Estimated by a model fitted to DFT

Calculations on the nearest-neighbour configuration of the Y_Si substitutional defect and substitutional Mg on the Si site in 4H-SiC with estimated HSE06 yield a binding energy (Fermi level at mid-gap) of -0.48 eV. Calculations on the P_O substitutional defect directly beside one Cr atom in an interstitial position in HfO2 (Pca21) with ML-HSE06 yield a binding energy for P_O(+5) + Cr_i(+3) → P_O–Cr_i(+8) of -1.67 eV.